Estimated by a model fitted to DFT

compound  case  method  migration barrier [eV]
bixbyite yttrium(III) oxide  interstitial B (B_i) diffusion, charge state -1  ML-DFT-r2SCAN  1.83